Estimates from a network trained on simulations for materials that may not exist:

| Compound | Symmetry | Functional | Result |
|---|---|---|---|
| Ba$_{4}$Ir$_{2}$S$_{9}$ | P$\bar{3}$m1, trigonal | ML-DFT (r2SCAN) | total magnon bandwidth W$_{mag}$ 272 meV |
| RbV$_{2}$O$_{4}$ | C2/c, monoclinic | ML-r2SCAN+U | predicted smallest direct gap 0.6 eV |
| Y$_{2}$V$_{6}$Sn$_{9}$Ge$_{3}$ | R3m, rhombohedral | ML-DFT (r2SCAN) | C$_{11}$ 178 GPa |
| SrVPN$_{2}$O$_{11}$ | P2/m, monoclinic | ML-r2SCAN + SOC | bandgap (r2SCAN, SOC included) 2.4 eV |
| AgTl$_{3}$Zn$_{2}$F$_{8}$ | P$\bar{3}$m1, trigonal | ML-r2SCAN + SOC | magnitude of the valence-band spin splitting 0.0 meV |
| Zr$_{6}$Zn$_{2}$F | P$\bar{6}$2m, hexagonal | ML-DFT (r2SCAN) | D(E$_{F}$) with spin-orbit interaction 0.9 per eV per atom |
| YScSiTe | R3m | ML-DFT (r2SCAN) | D(E$_{F}$) with spin-orbit interaction 0.14 per eV per atom |
| Ta$_{2}$Ru$_{5}$CsB$_{2}$ | P4/mbm, tetragonal | ML-DFT (r2SCAN) | imaginary dielectric function ε$_{2}$ (interband only) at 5 eV 11 |
| Zn$_{11}$TeSe$_{3}$S$_{7}$ | Cc, monoclinic | ML-r2SCAN+rVV10 and r2SCAN | maximum piezoelectric energy-harvesting figure of merit (FOM) 0.0 GPa |
| Sc$_{6}$CN$_{2}$ | P$\bar{3}$1m, trigonal | ML-DFT (r2SCAN) | wavelength of the reflectance dip 453 nm |
| LiAgAt$_{2}$ | P3m1, trigonal | ML-r2SCAN + SOC | SOC-induced spin-splitting parameter α (conduction band) 0.423 eV Å |
| Cs$_{3}$PtF$_{7}$ | P4/mbm, tetragonal | ML-hybrid DFT (HSE06) | normal-incidence reflectivity from ε$_{∞}$ 0.042 |
| Sc$_{3}$RhSe$_{3}$ | R$\bar{3}$, rhombohedral | ML-DFT (r2SCAN) | hyperbolic bandwidth 0.00 eV |
| La$_{2}$SeO$_{6}$ | Pmn2$_{1}$, orthorhombic | ML-DFT (r2SCAN) | mean vibrational frequency 346 cm-1 |
| BaYSi2Bi | Imm2 | ML-r2SCAN+rVV10 | imaginary dielectric function ε$_{2}$ (interband only) at 1.5 eV 16 |
| KNaIrF$_{6}$ | P$\bar{3}$, trigonal | ML-r2SCAN+U shifted to the HSE06 gap | RI at 589 nm (polarization ⊥ c) 1.5 |
| TlYAl4 | Imm2 | ML-DFT (r2SCAN) | imaginary dielectric function ε$_{2}$ (interband only) at 1.5 eV 42 |
| Mg$_{3}$RhO | P$\bar{1}$, triclinic | ML-DFT (r2SCAN) | bulk-to-shear modulus ratio 2.3 |
| RbCuLaS3 | P21/m | ML-r2SCAN+rVV10 | 633 nm reflectance 13 % |
| Ta$_{3}$Ge$_{4}$Ga | P4/mmm, tetragonal | ML-DFT (r2SCAN) | hyperbolic bandwidth 0.00 eV |
| Rb$_{3}$PuSi$_{2}$O$_{7}$ | Cmcm, orthorhombic | ML-DFT (r2SCAN) | average volume per atom 17 Å3/atom |
| AlCo3Ni3SbTe4 | P4mm | ML-r2SCAN+rVV10 | energetic preference for ferromagnetism over the lowest-lying alternative ordering -6 meV per magnetic atom |
| Y$_{2}$NiPd$_{3}$Ge$_{4}$ | P$\bar{4}$m2, tetragonal | ML-DFT (r2SCAN) | localised surface plasmon Q factor (−ε$_{1}$/ε$_{2}$) for 633 nm light 0.5 |
| La8O2(TeO6)(TaO4)2 | Cmce | ML-r2SCAN+U | magnetic moment per atom 0.00 μ_B/atom |